Surrogate-model predictions

| crystal | method | remark | work of separation [J/m²] |
|---|---|---|---|
| bcc Mo(111)/trigonal Pr2O3(0001) junction | ML-estimated r2SCAN+rVV10 | this method failed a lab check: work of separation | 1.8 |
| tetragonal Nb3Si2(110)/trigonal Ta2C(0001) junction | ML-estimated r2SCAN+rVV10 | - | 4.87 |
| P4/mmm FePt(100) on P-3m1 Ni2In3(01-11) | ML-estimated r2SCAN+rVV10 | - | 3 |
| Cmcm CaSO4(001) on C2/c Ta2O5(100) | ML-estimated r2SCAN+rVV10 | - | 0.56 |
| trigonal HfSe2(0001)/cubic Cs2GeF6(111) junction | ML-estimated r2SCAN+rVV10 | - | 0.18 |
| F-43m BAs(111)A on P-6m2 GaSe(0001) | ML-estimated r2SCAN+rVV10 | - | 0.28 |
| perovskite GdScO3(100)/monoclinic NdS2(010) junction | ML-estimated r2SCAN+rVV10 | - | 1.11 |
| hexagonal Co(10-10)/monoclinic Zn3Mo2O9(001) junction | ML-estimated r2SCAN+rVV10 | this method failed a lab check: work of separation | 1.26 |
| bcc Nb(100)/tetragonal TmOI(001) junction | ML-estimated r2SCAN+rVV10 | this method failed a lab check: work of separation | 0.86 |
| tetragonal NbPd3(112)/TaN(11-20) [P-6m2] junction | ML-estimated r2SCAN+rVV10 | - | 4.26 |
| Pm-3m NdHg(111) on Pm-3m HfRu(111) | ML-estimated r2SCAN+rVV10 | - | 3.3 |
| A15 Nb3Au(100)/cubic V3Si(100) junction | ML-estimated r2SCAN+rVV10 | - | 4.3 |
| Fdd2 Sr3As4(110) on Fm-3m LiBr(100) | ML-estimated r2SCAN+rVV10 | - | 0.41 |
| cubic ZrOS(110)/orthorhombic PtO2(100) junction | ML-estimated r2SCAN+rVV10 | - | 1.99 |
| orthorhombic YGe3(010)/cubic ErSb(100) junction | ML-estimated r2SCAN+rVV10 | - | 1.68 |
| cubic Dy2O3(110)/orthorhombic YAlO3(100) junction | ML-estimated r2SCAN+rVV10 | - | 2.32 |